# Approximate values from a learned model for real and hypothetical materials (not calculations)

ML-r²SCAN gives TaCeC (space group P4/nmm) a bulk modulus of 99 GPa.
ML-r2SCAN+U gives SrCeC2O6 (space group P-1) a predicted band gap of 1.5 eV.
ML-r2SCAN, quasi-harmonic to first order gives AlNbTiHf (space group Amm2) a mean linear thermal expansion at 300 K by r2SCAN of 8 10⁻⁶/K.
ML-r2SCAN+rVV10 gives a-Si0.66P0.19Ba0.15O1.94 (remark: a learned potential made the glass) a Young's modulus of 51 GPa.
an ML model of a dielectric-dependent hybrid + SOC gives SrSn0.75Ge0.25O3/KNbO3 on SrTiO3(001) (remark: this method failed a lab check) a hole barrier from the first layer into the second of -0.4 eV.
ML-r2SCAN+rVV10 with HSE06 band edges gives Fd-3m PrMg2(100) on R-3m MgCN2(01-12) (remark: this method failed a lab check; 4f levels left out) an electron barrier of 1.6 eV.
ML-r2SCAN+rVV10 gives Mg2BiSe3F (space group R-3) a predicted band gap of 1.6 eV.
ML-HSE predicts that Mg3ZrTi2O9 (space group R3m) has an electronic permittivity of 4.1.
ML-r²SCAN gives non-crystalline silicon tantalum strontium oxynitride (Ta/(Si+Ta+Sr) = 0.31, Sr/(Si+Ta+Sr) = 0.14, N/(N+O) = 0.23) (remark: a learned potential made the glass) a formation energy of -2.5 eV/atom.
ML-r2SCAN on a learned potential's paths gives cobalt diffusion via vacancies in CoSrSbOSe2 (space group P21/m) (ion charge: 1, path: the easiest) a migration barrier of 1.0 eV.
ML-r2SCAN+rVV10 gives Be2BPN4 (space group Cc) (temperature: 300) a mean lattice thermal conductivity with one isotope of each element at 300 K by the Boltzmann equation in r2SCAN of 171 W/(m K).
ML-HSE06+D3 predicts that Sb2SiIr4 (space group R-3m) has a formation energy of -0.3 eV per atom.
ML-PBEsol + SOC gives ZrTb (space group Fd-3m) a resistivity at 300 K of 64 μΩ cm.
ML-r²SCAN predicts that RhFeSr2 (space group R3m) has a bulk modulus of 28 GPa.
ML-r2SCAN with HSE06 band edges gives Be4B on GaSb(110) (remark: this method failed a lab check) an electron barrier of 0.1 eV.
ML-r²SCAN gives amorphous Sn41Zn30In29 oxide (remark: a learned potential made the glass) a static dielectric constant of 15.
ML-r2SCAN+rVV10 predicts that a-Si0.72Zr0.18B0.1O1.95 (remark: a learned potential made the glass) has a Young's modulus of 61 GPa.
ML-r2SCAN+rVV10 with HSE06 band edges predicts that a scandium interstitial in Sc3Mg2LuS8 (space group P-1) (remark: further charges may be stable) has a transition level above valence band (+1/0) of 2.5 eV.
ML-r²SCAN predicts that amorphous tellurium aluminum yttrium oxynitride (Te0.66Al0.22Y0.12O1.495N0.223) (remark: a learned potential made the glass) has a formation energy of -1.9 eV/atom.
an ML model of a learned potential predicts that a-SiTiOx (Si:Ti = 83:17) has a density of 2.3 g/cm³.
ML-r2SCAN+rVV10 with HSE06 band edges gives HfB12(110) on a Lu2Sn2O7(110) substrate (remark: this method failed a lab check) an electron barrier of 0.9 eV.
ML-HSE gives SrNaNiF6 (space group P21/c) a predicted band gap of 3.2 eV.
ML-r²SCAN gives the Ca3Co–amorphous HfO2 interface (remark: a learned potential made the glass) a unrelaxed work of separation of 2.8 J/m².
ML-HSE06 + SOC predicts that the Hg0.5625Zn0.4375S/Al0.125Ga0.875As heterojunction, strained to Ge (110) (remark: this method failed a lab check) has a hole barrier from the first layer into the second of -0.9 eV.